Surrogate-model predictions

estimated DFT (r2SCAN) run on cadmium telluride (CdTe), interstitial Hf (Hf(i)) diffusion, q = +2 finished: migration barrier = 1.21 eV
ML-predicted DFT (r2SCAN) run on hafnium oxide (HfO2) in P2_1/c, monoclinic, interstitial S (S(i)) diffusion, monoclinic, q = 0 finished: migration barrier = 1.85 eV
ML-predicted hybrid DFT (HSE06) run on boron nitride (BN) in P6_3/mmc, hexagonal, V(N)-mediated Cl(N) diffusion, hexagonal, q = -1 finished: migration barrier = 5.78 eV
ML-estimated hybrid DFT (HSE06) run on yttrium oxide (Y2O3) in Ia-3, cubic, V(Y)-mediated W(Y) diffusion, bixbyite, q = 0 finished: migration barrier = 3.1 eV
ML-predicted DFT (r2SCAN) run on GaAs in F-43m, Ta migration by the vacancy mechanism, zinc-blende, on Ga's site, paired with a vacancy of Ga, charge -1 finished: migration barrier = 2.11 eV